Compound; Space group; Theory; Mean interband ε2 from 800 to 2500 nm
Ba7Ca2AsPd6; I-4m2; ML-DFT-r2SCAN; 17
Rh2HfGa; P63/mmc; ML-DFT-r2SCAN; 30
TaCo6Zn5; Cmmm; ML-DFT-r2SCAN; 35
Sc3Ga; Pm-3n; ML-DFT-r2SCAN; 37
Ta3Nb2Al; C2/m; ML-DFT-r2SCAN; 59
Ta2Ni2Pd9W3; P4/mmm; ML-DFT-r2SCAN; 49
TiRh2Ga; Fm-3m; ML-DFT-r2SCAN; 18
Er2Zr6Sc21BIr6; Pmmm; ML-DFT-r2SCAN; 36
Ba5Pd2In; Cmmm; ML-DFT-r2SCAN; 26
AcTiGa2; Cmcm; ML-DFT-r2SCAN; 29
Mg8In4Ga7Ag; I-43m; ML-DFT-r2SCAN; 87
Sc4Pd2ZnGa; P4/m; ML-DFT-r2SCAN; 23